Estimates from a network trained on simulations

| Crystal | Space group | Method | Elastic modulus c44 [GPa] |
|---|---|---|---|
| orthorhombic CrMnNiIr | #47 | ML-r2SCAN meta-GGA | 160 |
| rhombohedral BaZrAs2 | #166 | ML-r²SCAN+rVV10 | 59 |
| monoclinic YSc2Te4 | #12 | ML-r²SCAN+rVV10 | 29 |
| trigonal ScMn6Ni4Pt2Se | #143 | ML-r2SCAN meta-GGA | 47 |
| rhombohedral DyNb3(PO4)6 | #146 | ML-r²SCAN+U | 51 |
| trigonal Lu2BO3 | #164 | ML-r2SCAN meta-GGA | 71 |
| tetragonal SrAu2In2 | #139 | ML-r2SCAN meta-GGA | 21 |
| tetragonal Y2WPt3Si4 | #115 | ML-r2SCAN meta-GGA | 75 |